None of the values below was calculated or measured; each is a machine-learned estimate of what the named method would yield. Some random noise has been added.

Q: What is the ML-predicted r2SCAN minimum segregation energy (interface minus semiconductor interior, at the most favourable site) for an interface between Pt and Si(001) containing a substitutional Be atom (remark: an idealized interface)? A: -2.2 eV.
The ML-predicted r2SCAN value of the interfacial segregation energy for an interstitial vanadium atom in the interfacial region of PtSn/Si(111) (remark: an idealized interface) is -1.9 eV.
If ML-predicted r2SCAN is used for a single Cl interstitial at the boundary between SiGe(001) and a film of amorphous Nb0.9Ti0.1O2.45 (remark: an idealized interface; a learned potential made the glass), the resulting segregation energy is -5.1 eV.
Checked the ML-predicted r2SCAN interfacial segregation energy (energy at the preferred interface site, taking the semiconductor interior as zero) for interstitial Hf at the plane of contact between Au and Ge(001) (remark: an idealized interface) and got -3.8 eV.
The ML-predicted r2SCAN number for the best-site segregation energy of HfRu on Si(001) with a single In atom replacing Si at the interface (remark: an idealized interface) is -1.3 eV.
According to ML-predicted r2SCAN, the segregation energy per dopant atom for Zn at a site normally held by Si at the interface between Rh2Sn and Si(111) (remark: an idealized interface) equals -1.5 eV.
Q: What is the ML-predicted r2SCAN dopant segregation energy (positive if the dopant prefers the semiconductor interior to every interface site) for an extra Ru atom between lattice sites at the interface of Si(111) with an overlayer of NiGe (remark: an idealized interface)? A: about -1.8 eV.
For the Au_i defect at the buried interface of Mg-covered SiGe(001) (remark: an idealized interface), the segregation energy (energy change on moving the dopant from inside the semiconductor to its most stable interface site) expected from ML-predicted r2SCAN is -4.10 eV.
